Estimated by a model fitted to DFT

cubic Y2O3 in Ia-3, In on Y's site next to interstitial Li
functional: ML-HSE06 hybrid DFT
binding energy (positive if they attract) (In_Y(0) + Li_i(+1) → In_Y–Li_i(+1)): 0.24 eV

monoclinic HfO2 in P21/c, Ti on Hf's site next to interstitial Cu
functional: ML-predicted HSE06 hybrid DFT
binding energy (positive if they attract) (Fermi level at the conduction band's bottom): -0.08 eV

beta-gallium sesquioxide in C2/m, B–Cr complex (B_Ga–Crᵢ)
functional: ML-estimated HSE06 hybrid DFT
binding energy (positive if they attract) (B_Ga(0) + Cr_i(+3) → B_Ga–Cr_i(+3)): 0.99 eV

zinc-blende indium monophosphide in F4̄3m, Fe–Si complex (Fe_In–Si_In)
functional: estimated HSE06 hybrid DFT
binding energy (positive if they attract) (Fe_In(0) + Si_In(+1) → Fe_In–Si_In(+1)): -0.01 eV

sapphire (aluminum(III) oxide), I–vacancy complex (I_O–V_O)
functional: ML-estimated HSE06 hybrid DFT
binding energy (positive if they attract) (I_O(0) + v_O(0) → I_O–v_O(0)): 2.1 eV

argutite (germanium(IV) oxide), Ta–Be complex (Ta_Ge–Beᵢ)
functional: ML-HSE06 hybrid DFT
remark: shallow levels aren't counted
transition level below conduction band (+3/+1): 0.32 eV

rutile (titanium(IV) oxide), S–O complex (S_O–Oᵢ)
functional: ML-estimated HSE06 hybrid DFT
binding energy (positive if they attract) (S_O(+6) + O_i(+2) → S_O–O_i(+8)): 0.65 eV

cubic scandium sesquioxide, Al–Ti complex (Al_Sc–Ti_Sc)
functional: estimated HSE06 hybrid DFT
remark: shallow levels aren't counted
transition level above valence band (0/-1): 4.92 eV

wurtzite aluminium nitride, Ag–Ga complex (Ag_Al–Ga_N)
functional: ML-estimated HSE06 hybrid DFT
binding energy (positive if they attract) (Ag_Al(0) + Ga_N(+3) → Ag_Al–Ga_N(+3)): 4.4 eV

wurtzite zinc monoxide, V_Zn-mediated Y_Zn diffusion, q = -1
functional: ML-estimated r2SCAN meta-GGA
migration barrier: 1.28 eV

InGaZnO4 in P2/m, Ti on Zn's site next to a vacancy of Ga, an ordered alloy
functional: estimated HSE06 hybrid DFT
remark: shallow levels aren't counted
transition level above valence band (+2/0): 0.91 eV

Si2N2O in Cmc21, B on Si's site next to Be on Si's site
functional: estimated HSE06 hybrid DFT
remark: shallow levels aren't counted
transition level above valence band (0/-1): 1.2 eV

beta-trisilicon tetranitride, Hf–vacancy complex (Hf_Si–V_N)
functional: ML-HSE06 hybrid DFT
binding energy (positive if they attract) (Hf_Si(0) + v_N(0) → Hf_Si–v_N(0)): 1.78 eV

zinc-blende ZnSe in F-43m, Ca on Zn's site next to Ga on Se's site
functional: ML-predicted HSE06 hybrid DFT
binding energy (positive if they attract) (Ca_Zn(0) + Ga_Se(+3) → Ca_Zn–Ga_Se(+3)): 0.29 eV

3C-carborundum, B–Ge complex (B_Si–Ge_C)
functional: surrogate HSE06 hybrid DFT
binding energy (positive if they attract) (B_Si(0) + Ge_C(+1) → B_Si–Ge_C(+1)): 2.07 eV

monoclinic zirconium(IV) oxide, V_O-mediated Te_O diffusion, q = 0
functional: estimated r2SCAN meta-GGA
migration barrier: 3.05 eV

zinc-blende boron monoarsenide, migration of the C interstitial, q = +2
functional: estimated r2SCAN meta-GGA
migration barrier: 1.21 eV

germanium-I, Te–Ti complex (Te_Ge–Ti_Ge)
functional: ML-HSE06 hybrid DFT
binding energy (positive if they attract) (Te_Ge(+2) + Ti_Ge(0) → Te_Ge–Ti_Ge(+2)): 0.27 eV

wurtzite GaN in P63mc, interstitial Cr next to interstitial vanadium (V, which isn't a vacancy)
functional: ML-predicted HSE06 hybrid DFT
binding energy (positive if they attract) (Cr_i(+1) + vanadium_i(+2) → Cr_i–vanadium_i(+3)): -0.07 eV

cuprite red copper oxide, migration of the Fe interstitial, q = +3
functional: ML-HSE06 hybrid DFT
migration barrier: 0.57 eV

h-boron nitride, Zr–Zr complex (Zr_B–Zr_B)
functional: ML-predicted HSE06 hybrid DFT
remark: shallow levels aren't counted
transition level above valence band (+2/+1): 2.52 eV

zinc-blende GaAs in F-43m, Nb on Ga's site next to O on As's site
functional: ML-predicted HSE06 hybrid DFT
remark: shallow levels aren't counted
transition level above valence band (+1/-1): 0.97 eV

zirconium(IV) silicate in I4₁/amd, Ca–Ca complex (Ca_Si–Ca_Zr)
functional: estimated HSE06 hybrid DFT
remark: shallow levels aren't counted
transition level above valence band (+1/0): 0.57 eV

zircon-type hafnium(IV) silicate, Ag–P complex (Ag_Si–P_O)
functional: ML-predicted HSE06 hybrid DFT
binding energy (positive if they attract) (Ag_Si(-3) + P_O(-1) → Ag_Si–P_O(-4)): -0.86 eV